Estimates, from a fitted model

For each compound: ML-estimated static dielectric constant; ML-estimated T_m [K]; ML-estimated Debye temperature θ_D [K]
Re3S7F7, 6.7, 711, 210
Ca2EuDy2Co2O9, 18, 1909, 410
Ca2Mn2CoO7, 15, 1656, 530
Rb2P5O13, 5.7, 932, 340
Sr2GeO4, 11, 2056, 400
Ba3MgPdO6, 13, 1792, 350
Be0.57Mg0.43O, 9, 2317, 1000
Bi0.37Y0.63VO4, 22, 1616, 390
MgSn2(BO4)2, 10, 1650, 580
C2/c SrSiPbO5, 19, 1627, 370
R-3 LiMgVSe4, 9, 975, 200
Ba5Ta2As2O15, 16, 1891, 330
ScTaCo2O6, 19, 2029, 490
Co3Ta2ZnO9, 17, 1766, 430
NdAlS3, 19, 1505, 350
ScCu2TaO6, 21, 1907, 440
K1.8Na0.2Si4O9, 6.4, 1392, 570
Sb0.2Y0.8PO4, 10, 1518, 460
Y2AuCoO6, 13, 1822, 400
GaVO4, 11, 1305, 510
SrTeSe4, 17, 881, 180
DyFeS3, 20, 1480, 300
SrTi0.43Sn0.57O3, 32, 2222, 510
Ga0.59In0.41N, 11, 1854, 500
AlLaSe3, 18, 1446, 250
BaPH3O4, 6.8, 893, 300
TeCl2, 9, 481, 150
LuFe0.8Mn0.2O3, 22, 1903, 430
Sr0.9457Ca0.0498Pr0.003TiO3, 320, 2230, 520
La4Fe2O9, 21, 2138, 400
K3Ni3PbF11, 8, 1219, 380
ScTiTaO6, 40, 2140, 580